Surrogate-model predictions

Formula, System, Functional, Result
diamond cubic Si, hydrogen atom at an interstitial site beside an iron atom at an interstitial site, ML-HSE06, binding energy (positive if they attract) (Fe_i(+1) + H_i(-1) → Fe_i–H_i(0)) 1.53 eV
wurtzite GaN, single Mn atom replacing Ga directly beside one S atom in place of a host N atom, ML-predicted HSE06, "complex binding energy, Mn_Ga(-1) + S_N(+1) → Mn_Ga–S_N(0) 0.85 eV"